# Machine-learning estimates

At the ML-r2SCAN+rVV10 level, bilayer Sb2Se2S (remark: this method failed a lab check) shows a work of separation of 0.297 J/m².

According to ML-r2SCAN+rVV10, bilayer AgCN₂H₃ (remark: this method failed a lab check) has a work of separation of 0.357 J/m².

According to ML-r2SCAN+rVV10, bilayer ZrTe₃ (remark: this method failed a lab check) has a work of separation of 0.376 J/m².

According to ML-r2SCAN+rVV10, bilayer TiSe₂ (remark: this method failed a lab check) has a work of separation of 0.329 J/m².

According to ML-r2SCAN+rVV10, bilayer AuC6N6H4O2 (remark: this method failed a lab check) has a work of separation of 0.245 J/m².

At the ML-r2SCAN+rVV10 level, bilayer Tl₂SeTe (remark: this method failed a lab check) shows a work of separation of 0.390 J/m².

According to ML-r2SCAN+rVV10, bilayer Ta₃TeBr₇ (remark: this method failed a lab check) has a work of separation of 0.251 J/m².

According to ML-r2SCAN+rVV10, bilayer Zr₂PS₂ (remark: this method failed a lab check) has a work of separation of 0.327 J/m².

At the ML-r2SCAN+rVV10 level, bilayer TaTe₄Cl (remark: this method failed a lab check) shows a work of separation of 0.308 J/m².

According to ML-r2SCAN+rVV10, bilayer Ta₂NiSe₆ (remark: this method failed a lab check) has a work of separation of 0.336 J/m².

At the ML-r2SCAN+rVV10 level, bilayer VB₄O₄F(H₂O)₂ (remark: this method failed a lab check) shows a work of separation of 0.442 J/m².

According to ML-r2SCAN+rVV10, bilayer MnAg₂I₆ (remark: this method failed a lab check) has a work of separation of 0.273 J/m².

At the ML-r2SCAN+rVV10 level, bilayer BrSe₃ (remark: this method failed a lab check) shows a work of separation of 0.270 J/m².

At the ML-r2SCAN+rVV10 level, bilayer CoC₂O₂S₂ (remark: this method failed a lab check) shows a work of separation of 0.213 J/m².

At the ML-r2SCAN+rVV10 level, bilayer ThTe₃ (remark: this method failed a lab check) shows a work of separation of 0.294 J/m².

At the ML-r2SCAN+rVV10 level, bilayer Mn2NiSe4 (remark: this method failed a lab check) shows a work of separation of 0.471 J/m².

According to ML-r2SCAN+rVV10, bilayer bismuth (group 64) (remark: this method failed a lab check) has a work of separation of 0.374 J/m².

According to ML-r2SCAN+rVV10, bilayer FeCl₂ (remark: this method failed a lab check) has a work of separation of 0.207 J/m².

According to ML-r2SCAN+rVV10, bilayer Ti₂PTe₂ (remark: this method failed a lab check) has a work of separation of 0.371 J/m².

At the ML-r2SCAN+rVV10 level, bilayer HfBr2 (remark: this method failed a lab check) shows a work of separation of 0.255 J/m².

At the ML-r2SCAN+rVV10 level, bilayer VTe₃ (remark: this method failed a lab check) shows a work of separation of 0.378 J/m².

At the ML-r2SCAN+rVV10 level, bilayer Pb₅Se₂I₆ (remark: this method failed a lab check) shows a work of separation of 0.219 J/m².

At the ML-r2SCAN+rVV10 level, bilayer FeTeBr (remark: this method failed a lab check) shows a work of separation of 0.259 J/m².

At the ML-r2SCAN+rVV10 level, bilayer SrSO₃ (remark: this method failed a lab check) shows a work of separation of 0.317 J/m².